Rough figures, taken from calculations and perturbed at random.

The value we adopt for the approximate r2SCAN+rVV10 with HSE06 band edges EF − Ev at the interface of the NiTe2/ML HfSe2 contact (remark: this method failed a lab check: a barrier's change between two contacts, against spectra) is 1.07 eV.
Based on approximate DFT (r2SCAN), the Eb (energy cost of separating the pair) for (Si_Ga–F_i)⁰ from Si_Ga¹⁺ + F_i¹⁻ for Si on Ga's site next to interstitial F in wurtzite GaN (P63mc) (remark: F_i can rearrange into a lower defect) is estimated at 0.77 eV.
For Ar migration by the interstitial mechanism in LaAlO3 (R-3c, rhombohedral, charge 0), the migration barrier for 3D diffusion expected from approximate DFT (r2SCAN) is 1.11 eV.
If approximate hybrid DFT (HSE06) is used for a tin monovacancy complexed with substitutional tantalum on the tin site in rutile tin(IV) oxide (remark: Ta_Sn–v_Sn(+1) can rearrange into a lower defect; the host may rearrange around Ta_Sn–v_Sn(+1); Ta_Sn–v_Sn can rearrange into a lower defect; v_Sn(0) can rearrange into a lower defect; the host may rearrange around v_Sn(0); v_Sn can rearrange into a lower defect), the resulting Eb (energy cost of separating the pair) for (Ta_Sn–V_Sn)¹⁺ from Ta_Sn¹⁺ + V_Sn⁰ is about 1.67 eV.
System: migration of the Mg_Al–V_Al pair in corundum aluminum(III) oxide (R-3c, rhombohedral, charge state -4) (remark: 1 of the search's elastic bands or relaxations gave no result, which could hide a lower path; The guest and the vacancy have formal charges of one sign, so they may repel, and be kept together only by the definition); functional: approximate hybrid DFT (HSE06); migration barrier within the (0 0 1) plane: about 2.52 eV.
The approximate r2SCAN (VASP, relaxed) result for the energy change on segregation from the bulk of substitutional As on Si site 3 (4 Ti and 3 Si neighbors) in layer 1 of the a-Ti0.62Si0.38/Si interface (sample 2) is -0.85 eV.
The approximate r2SCAN with HSE06 band edges functional places the Ec − EF at the interface for Ni3Ge in contact with β-Ga2O3 (001) (remark: this method failed its lab check) at about 0.5 eV.
As for Ir in contact with Ge (111), the Ec − EF at the interface with approximate r2SCAN with HSE06 band edges comes out at about 0.51 eV.
Our approximate r2SCAN+rVV10 with HSE06 band edges estimate of the conduction-band offset (Ca4Bi2O minus GeO2) for GeO2 (10-11) (P3_121) covered by Ca4Bi2O (001) (I4/mmm) is -0.17 eV.
